# ML estimates for known or invented materials (not simulated directly)

Within ML-r²SCAN, Ca3Au/CdSe(000-1) is found to have an interfacial energy γ of -2.8 J m-2.
Ti3SiC2 on Si(110), with segregated Sb was studied in ML-r²SCAN, where its interfacial energy γ equals 0.5 J m-2.
Within ML-r²SCAN, VSn2/InAlAs2(110) is found to have an interfacial energy γ of 0.8 J m-2.
Within ML-r²SCAN, LaSi on BeTe(110) is found to have an interfacial energy γ of -0.9 J m-2.